Output of a DFT surrogate (not calculations)

## rhombohedral Ti4CrInNiAu (space group R3m)
ML-r2SCAN results
interband part of Im ε(ω) at a photon energy of 3 eV: 18.5

## hexagonal Sr7H12At2 (space group P-6)
ML-r²SCAN with spin–orbit coupling results
r2SCAN-calculated gap including spin-orbit effects: 3.59 eV